# Properties predicted by machine learning for known or invented materials

Rh4AgIn5 (space group P4/mmm, no. 123) by ML-DFT (r2SCAN) => formation energy -0.40 eV per atom
Hf8Mg21Sc3Pt32 (space group P1, no. 1) by ML-DFT (r2SCAN) => formation energy -1.03 eV per atom